Calculated results with some random noise added

Formula, System, Functional, Remark, Result
monoclinic HfO2, Sn on Hf's site next to interstitial N, approximate HSE06, N_i can rearrange into a lower defect, defect-pair binding energy for Sn_Hf(0) + N_i(+1) → Sn_Hf–N_i(+1) -0.22 eV
wurtzite GaN, P_N substitutional defect and a single Cd atom replacing Ga on neighbouring sites, approximate HSE06, Cd_Ga–P_N(+4) can rearrange into a lower defect; Cd_Ga–P_N(+4) may not be converged; Cd_Ga–P_N can rearrange into a lower defect, transition level for +4/0 relative to the VBM 0.57 eV